Approximate values from a learned model for materials that may not exist:

Within ML-r2SCAN+rVV10, Ga<sub>2</sub>AlAsTe<sub>3</sub> (Pc) is found to have a hole mass of 0.50 m0. A (001)-oriented surface of SrZr<sub>6</sub>Mn<sub>4</sub>Bi<sub>2</sub> (P4/mmm) was studied in ML-r2SCAN meta-GGA, where its vacuum work function equals 1.91 eV. amorphous Mg60Si40 oxynitride with 22% N was studied in ML-r2SCAN meta-GGA (remark: a learned potential made the glass), where its formation energy equals -2.48 eV/atom. A (01-11)-oriented surface of Ca<sub>2</sub>Y<sub>12</sub>Al<sub>4</sub>Zn<sub>3</sub>In<sub>7</sub> (P3m1) was studied in ML-r2SCAN meta-GGA, where its vacuum work function equals 3.38 eV. Within ML-r2SCAN meta-GGA, ZrFe<sub>2</sub>P<sub>2</sub> (Amm2) is found to have an unscreened plasma frequency of 1.96 eV. amorphous Ge53As11S20Se16 was studied in ML-r2SCAN with HSE06's shift (remark: a learned potential made the glass; this method failed a lab check), where its predicted Tauc bandgap E<sub>g</sub> equals 0.63 eV. Within ML-HSE06 hybrid DFT, amorphous Au89Sc11 oxide (remark: a learned potential made the glass) is found to have a predicted band gap (tail states included) of 3.12 eV. CuZn(110)/Ti-terminated Ti<sub>2</sub>SnC(0001) was studied in ML-r2SCAN+rVV10 (remark: this method failed a lab check), where its reversible work per unit area to separate the interface into two free surfaces equals 4.01 J/m². Within ML-r2SCAN with HSE06 band edges, N on the F site in Sr<sub>2</sub>LaN<sub>2</sub>F (Pnma) (remark: further charges may be stable) is found to have a (0/+) donor level above the valence band of 0.41 eV. The (01-12) surface of Ca3TiO5 (R-3m) was studied in ML-r2SCAN meta-GGA, where its surface energy per unit area equals 0.97 J/m². Within ML-r2SCAN with HSE06's shift, amorphous Ti92Mg8 oxynitride with 45% N (remark: a learned potential made the glass; this method failed a lab check) is found to have a predicted Tauc bandgap E<sub>g</sub> of 2.96 eV. monolayer MoSe2 on MoSi2(110) was studied in ML-r2SCAN+rVV10 with HSE06 band edges (remark: this method failed a lab check), where its n-type SBH equals 0.55 eV.